Learned estimates of DFT results for known or invented materials:

crystal	symmetry	theory	result
Hf$_{2}$Be$_{3}$V$_{2}$S$_{9}$	F$\bar{4}$3m, no. 216	ML-r2SCAN meta-GGA	average linear thermal expansion coefficient at 300 K 7.6 ppm/°C
BiInTeO6	P321	ML-r2SCAN, quasi-harmonic to first order	mean linear thermal expansion coefficient at 300 K from r2SCAN 6.0 ppm/°C
gallium monosulfide	P6$_{3}$/mmc, no. 194	ML-r2SCAN+rVV10	average linear thermal expansion coefficient at 300 K 9.4 ppm/°C
RhNi$_{3}$Si$_{8}$	Pm$\bar{3}$m, no. 221	ML-r2SCAN meta-GGA	average linear thermal expansion coefficient at 300 K 9.1 ppm/°C
Lu2InC	P63/mmc	ML-r2SCAN, quasi-harmonic to first order	mean linear thermal expansion coefficient at 300 K from r2SCAN 9.6 ppm/°C
Ca2Nb3Sn	P63/mmc	ML-r2SCAN, quasi-harmonic to first order	mean linear thermal expansion coefficient at 300 K from r2SCAN 10.2 ppm/°C
GdSi$_{6}$Pd$_{2}$	P$\bar{6}$m2, no. 187	ML-r2SCAN meta-GGA	average linear thermal expansion coefficient at 300 K 10.2 ppm/°C
Y$_{3}$Sc$_{2}$Mo$_{5}$P$_{5}$	Pm, no. 6	ML-r2SCAN, quasi-harmonic to first order	mean linear thermal expansion coefficient at 300 K from r2SCAN 7.8 ppm/°C
Ag$_{6}$Zn$_{2}$Ge	Imm2, no. 44	ML-r2SCAN, quasi-harmonic to first order	mean linear thermal expansion coefficient at 300 K from r2SCAN 22.3 ppm/°C
Lu$_{6}$Zn$_{4}$Cu$_{3}$Sn$_{3}$Ge$_{4}$	I$\bar{4}$3d, no. 220	ML-r2SCAN, quasi-harmonic to first order	mean linear thermal expansion coefficient at 300 K from r2SCAN 13.8 ppm/°C
VIn3Ga3Te5	P4/mmm	ML-r2SCAN+rVV10, quasi-harmonic to first order	mean linear thermal expansion coefficient at 300 K from r2SCAN 20.9 ppm/°C
FeRhC$_{2}$	P2$_{1}$, no. 4	ML-r2SCAN, quasi-harmonic to first order	mean linear thermal expansion coefficient at 300 K from r2SCAN 6.9 ppm/°C
Mg$_{2}$Ti$_{2}$C	P$\bar{3}$m1, no. 164	ML-r2SCAN, quasi-harmonic to first order	mean linear thermal expansion coefficient at 300 K from r2SCAN 10.5 ppm/°C
CsNa2SBr2F	P-1	ML-r2SCAN+rVV10, quasi-harmonic to first order	mean linear thermal expansion coefficient at 300 K from r2SCAN 34.5 ppm/°C
MoCr$_{2}$C	Pnma, no. 62	ML-r2SCAN+rVV10, quasi-harmonic to first order	mean linear thermal expansion coefficient at 300 K from r2SCAN 5.7 ppm/°C
BaAgSeF	P4/nmm	ML-r2SCAN meta-GGA	average linear thermal expansion coefficient at 300 K 20.9 ppm/°C